Output of a DFT surrogate (not calculations):

| crystal | symmetry | theory | mean electron mass [m_e] |
|---|---|---|---|
| triclinic Na$_5$Ni$_3$Mn$_2$O$_{10}$ | No. 2 | ML-r2SCAN+U | 5.0 |
| trigonal SnV$_2$I$_6$ | No. 164 | ML-r2SCAN+rVV10 | 1.03 |
| ZnScSnSe3 | P21/m | ML-r2SCAN | 1.00 |
| rhombohedral ordered Sr$_{2.5}$Ca$_{2.5}$La$_4$Si$_4$S$_{11}$O$_{11}$ | No. 160 | ML-r2SCAN+U | 2.13 |
| tetragonal Cs$_3$Ba$_3$PaSe$_{14}$ | No. 121 | ML-r2SCAN+rVV10 | 7.0 |
| trigonal SrPtPoO$_6$ | No. 149 | ML-r2SCAN | 1.19 |
| orthorhombic ordered Sr$_{0.5}$Ca$_{0.5}$HgTe$_2$ | No. 36 | ML-r2SCAN+rVV10 | 0.170 |
| monoclinic Tl$_2$ZnCl$_4$ | No. 11 | ML-r2SCAN+rVV10 | 0.67 |